# Machine-learning estimates for real and hypothetical materials (not first-principles results)

At the ML-DFT-r2SCAN level, the (31-1) surface of Ba2Hf3O8 (C2/m) (from the bulk band edges) shows an ionization potential of 6.15 eV.